a-SiO2/a-HfO2 heterostructure with a ternary oxide interlayer of 75 cation% P and 25 cation% Pa; ML-DFT (r2SCAN) (remark: a learned potential made the glass; this method failed a lab check; the HfO2 is largely crystalline); gate threshold voltage shift -0.555 V
amorphous SiO2/HfO2 with an oxide layer of 50% Eu and 50% V; ML-DFT (r2SCAN) (remark: a learned potential made the glass; this method failed a lab check; the HfO2 is largely crystalline); gate threshold voltage shift -0.274 V
a-SiO2/a-HfO2 heterostructure with a ternary oxide interlayer of 75 cation% Po and 25 cation% Sr; ML-DFT (r2SCAN) (remark: a learned potential made the glass; this method failed a lab check; the HfO2 is largely crystalline); gate threshold voltage shift -0.943 V
a-SiO2/a-HfO2 heterostructure with a ternary oxide interlayer of 75 cation% Ca and 25 cation% Tl; ML-DFT (r2SCAN) (remark: a learned potential made the glass; this method failed a lab check; the HfO2 is largely crystalline); gate threshold voltage shift -0.967 V
amorphous SiO2/HfO2 with an oxide layer of 50% Be and 50% Ce; ML-DFT (r2SCAN) (remark: a learned potential made the glass; this method failed a lab check; the HfO2 is largely crystalline); gate threshold voltage shift -0.318 V
a-SiO2/a-HfO2 heterostructure with a ternary oxide interlayer of 50 cation% Na and 50 cation% Mg; ML-DFT (r2SCAN) (remark: a learned potential made the glass; this method failed a lab check; the HfO2 is largely crystalline); gate threshold voltage shift -1.061 V
a-SiO2/a-HfO2 heterostructure with a ternary oxide interlayer of 50 cation% Be and 50 cation% Tm; ML-DFT (r2SCAN) (remark: a learned potential made the glass; this method failed a lab check; the HfO2 is largely crystalline); gate threshold voltage shift -0.133 V
amorphous SiO2/HfO2 with an oxide layer of 50% Al and 50% Tl; ML-DFT (r2SCAN) (remark: a learned potential made the glass; this method failed a lab check; the HfO2 is largely crystalline); gate threshold voltage shift -0.729 V
amorphous SiO2/HfO2 with an oxide layer of 75% Ti and 25% Al; ML-DFT (r2SCAN) (remark: a learned potential made the glass; this method failed a lab check; the HfO2 is largely crystalline); gate threshold voltage shift 0.006 V
a-SiO2/a-HfO2 interface with InO_x interlayer (In dose 10.9×10¹⁴ cm⁻²); ML-DFT (r2SCAN) (remark: a learned potential made the glass; this method failed a lab check; the HfO2 is largely crystalline); gate threshold voltage shift -0.168 V
a-SiO2/a-HfO2 heterostructure with a ternary oxide interlayer of 50 cation% C and 50 cation% Ca; ML-DFT (r2SCAN) (remark: a learned potential made the glass; this method failed a lab check; the HfO2 is largely crystalline); gate threshold voltage shift -0.766 V
a-SiO2/ThO_x/a-HfO2; ML-DFT (r2SCAN) (remark: a learned potential made the glass; this method failed a lab check; the HfO2 is largely crystalline); gate threshold voltage shift -0.413 V
a-SiO2/a-HfO2 heterostructure with a ternary oxide interlayer of 75 cation% P and 25 cation% Eu; ML-DFT (r2SCAN) (remark: a learned potential made the glass; this method failed a lab check; the HfO2 is largely crystalline); gate threshold voltage shift -0.468 V
a-SiO2/a-HfO2 heterostructure with a ternary oxide interlayer of 50 cation% Tm and 50 cation% W; ML-DFT (r2SCAN) (remark: a learned potential made the glass; this method failed a lab check; the HfO2 is largely crystalline); gate threshold voltage shift -0.120 V
a-SiO2/a-HfO2 heterostructure with a ternary oxide interlayer of 50 cation% Be and 50 cation% Sn; ML-DFT (r2SCAN) (remark: a learned potential made the glass; this method failed a lab check; the HfO2 is largely crystalline); gate threshold voltage shift 0.024 V
amorphous SiO2/HfO2 with an oxide layer of 50% Ho and 50% Mg; ML-DFT (r2SCAN) (remark: a learned potential made the glass; this method failed a lab check; the HfO2 is largely crystalline); gate threshold voltage shift -0.343 V
a-SiO2/a-HfO2 heterostructure with a ternary oxide interlayer of 75 cation% Ra and 25 cation% Ta; ML-DFT (r2SCAN) (remark: a learned potential made the glass; this method failed a lab check; the HfO2 is largely crystalline); gate threshold voltage shift -0.950 V
a-SiO2/a-HfO2 heterostructure with a ternary oxide interlayer of 75 cation% Ac and 25 cation% Bi; ML-DFT (r2SCAN) (remark: a learned potential made the glass; this method failed a lab check; the HfO2 is largely crystalline); gate threshold voltage shift -0.742 V
a-SiO2/a-HfO2 heterostructure with a ternary oxide interlayer of 75 cation% Ge and 25 cation% Sm; ML-DFT (r2SCAN) (remark: a learned potential made the glass; this method failed a lab check; the HfO2 is largely crystalline); gate threshold voltage shift -0.169 V
a-SiO2/a-HfO2 heterostructure with a ternary oxide interlayer of 75 cation% Dy and 25 cation% Ag; ML-DFT (r2SCAN) (remark: a learned potential made the glass; this method failed a lab check; the HfO2 is largely crystalline); gate threshold voltage shift -0.685 V
a-SiO2/a-HfO2 heterostructure with a ternary oxide interlayer of 75 cation% Sm and 25 cation% La; ML-DFT (r2SCAN) (remark: a learned potential made the glass; this method failed a lab check; the HfO2 is largely crystalline); gate threshold voltage shift -0.537 V
a-SiO2/a-HfO2 heterostructure with a ternary oxide interlayer of 75 cation% Gd and 25 cation% Ga; ML-DFT (r2SCAN) (remark: a learned potential made the glass; this method failed a lab check; the HfO2 is largely crystalline); gate threshold voltage shift -0.345 V
a-SiO2/a-HfO2 interface with Li–P oxide interlayer (cation ratio 50:50, total cation dose 3.6×10¹⁴ cm⁻²); ML-DFT (r2SCAN) (remark: a learned potential made the glass; this method failed a lab check; the HfO2 is largely crystalline); gate threshold voltage shift -0.735 V
amorphous SiO2/HfO2 with an oxide layer of 75% Ge and 25% Ba; ML-DFT (r2SCAN) (remark: a learned potential made the glass; this method failed a lab check; the HfO2 is largely crystalline); gate threshold voltage shift -0.517 V
a-SiO2/a-HfO2 heterostructure with a ternary oxide interlayer of 75 cation% Ca and 25 cation% Ba; ML-DFT (r2SCAN) (remark: a learned potential made the glass; this method failed a lab check; the HfO2 is largely crystalline); gate threshold voltage shift -1.045 V
a-SiO2/a-HfO2 heterostructure with a ternary oxide interlayer of 75 cation% Ga and 25 cation% Yb; ML-DFT (r2SCAN) (remark: a learned potential made the glass; this method failed a lab check; the HfO2 is largely crystalline); gate threshold voltage shift 0.040 V
a-SiO2/a-HfO2 interface with RbO_x interlayer (Rb dose 3.6×10¹⁴ cm⁻²); ML-DFT (r2SCAN) (remark: a learned potential made the glass; this method failed a lab check; the HfO2 is largely crystalline); gate threshold voltage shift -2.192 V
a-SiO2/a-HfO2 heterostructure with a ternary oxide interlayer of 75 cation% Tm and 25 cation% In; ML-DFT (r2SCAN) (remark: a learned potential made the glass; this method failed a lab check; the HfO2 is largely crystalline); gate threshold voltage shift -0.201 V
amorphous SiO2/HfO2 with an oxide layer of 50% Po and 50% Y, at 3.6×10¹⁴ cations/cm²; ML-DFT (r2SCAN) (remark: a learned potential made the glass; this method failed a lab check; the HfO2 is largely crystalline); gate threshold voltage shift -0.736 V
a-SiO2/a-HfO2 heterostructure with a ternary oxide interlayer of 75 cation% Na and 25 cation% Sr; ML-DFT (r2SCAN) (remark: a learned potential made the glass; this method failed a lab check; the HfO2 is largely crystalline); gate threshold voltage shift -1.528 V
a-SiO2/a-HfO2 heterostructure with a ternary oxide interlayer of 50 cation% W and 50 cation% Yb; ML-DFT (r2SCAN) (remark: a learned potential made the glass; this method failed a lab check; the HfO2 is largely crystalline); gate threshold voltage shift -0.102 V